* Pnnm Zr2Se(010) on Pnna GeAsSe(001): ML-r²SCAN+rVV10 (remark: this method failed a lab check) work of separation (WoS) 2.25 J/m2
* TaC (100) [Fm-3m] on a GaN (10-10) [P6<sub>3</sub>mc] substrate: ML-r²SCAN+rVV10 (remark: this method failed a lab check) work of separation (WoS) 1.66 J/m2
* P42/mnm MoO2(100) on I-42d SiO2(001), fit 2: ML-r²SCAN+rVV10 (remark: this method failed a lab check) work of separation (WoS) 2.25 J/m2
* P-43m Cu3VSe4(100) on I41/amd ScVO4(100): ML-r²SCAN+rVV10 (remark: this method failed a lab check) work of separation (WoS) 0.58 J/m2